| crystal | symmetry | system | functional | remark | result |
|---|---|---|---|---|---|
| amorphous As15Te76Se9 | - | - | ML-HSE06 | a learned potential made the glass | estimated gap without tail states 1.23 eV |
| Ti3Rh3Al2 | R3m | (11-20) surface | ML-PBEsol | - | γ_surf 2.18 J/m² |
| Fr2KCo2F7 | I4/mmm | - | ML-r²SCAN+U | - | electron effective mass 16.9 mₑ |
| Y2Pt2Ni intermetallic | P4/mbm | (110) facet | ML-r2SCAN | - | γ_surf 1.41 J/m² |
| sodium arsenide NaAs | P2_12_12_1 | - | ML-r²SCAN+rVV10 | - | electron effective mass 0.39 mₑ |
| Ge7Sb23Se6Te64 glass | - | - | ML-r²SCAN with HSE06's shift | a learned potential made the glass; this method failed a lab check | estimated optical gap E_opt from Tauc extrapolation 0.59 eV |
| Zn0.7Sn0.21Ga0.09O1.255 glass | - | - | ML-r²SCAN+rVV10 | a learned potential made the glass | ΔE_form -1.65 eV/atom |
| As25Ge26Se37Si12 glass | - | - | an ML model of a learned potential | - | volumetric mass density 4.24 g/cc |
| ZnHg2GeTe3 | P6_3/mmc | - | ML-r²SCAN+rVV10 | - | enthalpy of formation -0.10 eV/atom |
| InAlAs2 | I-42d | Ti on In's site, in the growth that favours it most | ML-r²SCAN+rVV10 with HSE06 band edges | further charges may be stable | formation energy for EF in the middle of the band gap 1.53 eV |
| Fe7Ni2Al | P4/mmm | - | ML-r2SCAN | - | K0 172 GPa |
| NbVSiO5 | C2/c | - | ML-r²SCAN+U | - | hole effective mass 3.00 mₑ |
| non-crystalline B14Mo11W25Zr50 | - | - | ML-r2SCAN | a learned potential made the glass; the modulus is about 15% above a fully relaxed glass's | E-modulus 111 GPa |
| lanthanum nickel germanide La5NiGe2 | Pbam | - | ML-r2SCAN | - | modulus of rigidity 23.1 GPa |
| Sc-doped Ir at 750 K | - | - | ML-r2SCAN | - | free energy change per solute atom on segregation from the bulk to grain boundaries -0.58 eV |
| Hf5TiRu4 intermetallic | P4/mmm | (106) facet | ML-r2SCAN | - | E_vac − EF 4.13 eV |
| RaSr3Hf3ZrO12 | P-1 | - | ML-r2SCAN | - | K0 165 GPa |
| thallium monoselenide (100)/hexagonal molybdenum ditelluride (0001) interface | - | - | ML-r²SCAN+rVV10 with HSE06 band edges | - | VBO (film − the substrate) -0.10 eV |
| lithium mercury sulfide Li2HgS2 | C2/m | - | ML-HSE06 | - | estimated energy gap 3.32 eV |
| RbLiTiS3 | C2/c | - | ML-HSEsol | without LO-TO splitting | highest phonon wavenumber at q = 0 (without LO–TO splitting) 488 1/cm |
| cubic scandium trifluoride | - | substitutional O on the F site (O_F) | ML-r²SCAN with HSE06 band edges | further charges may be stable | donor level (+1/0) above Ev 1.95 eV |
| rubidium manganese tribromide (RbMnBr3) | P6_3cm | (11-21) facet, from the bulk band edges | ML-HSE06 | - | ionisation energy 7.05 eV |
| Sc6In4Fe2Ni3O20 | P4122 | - | ML-r²SCAN+rVV10 | - | modulus of rigidity 64 GPa |
| amorphous Sb47Ge26Te17Se10 | - | - | ML-r²SCAN+rVV10 | a learned potential made the glass | E-modulus 32.2 GPa |